Typical value at room temperature, ML-estimated band-gap energy of Sb2PdS6: 0.77 eV
Chapter 3 focuses on Ni0.35Mg0.65O, with an ML-estimated energy gap of 4.39 eV.